Estimates, from a fitted model

# ML-estimated index of refraction; ML-estimated Debye temperature [K]
SrIrF6: 1.6 257
K4Co0.4Cu3.6Cl10O: 1.7 190
SrGeAs2: 3.5 227
Sr0.4Ba0.6O: 1.9 324
CdMgGeO4: 1.8 435
Sr0.079Mg0.003Cd0.297Pb0.621F2: 1.7 236
Ir2LiK3O6: 1.8 289
KLiSeO4: 1.5 312
Cd0.55Mn0.45Se: 2.5 186
ZnF2H4S2: 1.7 257
CsGe3HO7: 1.7 353
Al2CaGe2O8: 1.6 456
Sc12AlIn3O24: 2.0 602
Pb0.516Cd0.398Sr0.0723Zn0.0128F2: 1.7 242
KAlGe2O6 (space group #15): 1.7 506
Yb15GdO24: 1.9 388
Zn2Dy2GeO7: 1.9 425
HgH4Br3O: 1.8 133
N2H8Cd2Se3O12 (space group #198): 1.7 279
S3ScYb: 2.7 308
Na2SiNiO4: 1.6 514
ScTbS3: 2.7 327
Mg0.1Cr0.9CuO2: 2.5 465
InTlH2O3: 2.0 237
SrHo2CoO5 (space group Pnma): 2.0 393
AuO3H3: 1.9 242
CsAl(SO4)2 (caesium aluminium sulfate): 1.5 365
MgH8N2F4: 1.4 486
HgBaF4: 1.5 206
EuBr0.4Cl1.6: 1.8 204
Sn3Tl7F21: 1.7 153
Mg2Na2Te3O12: 1.8 471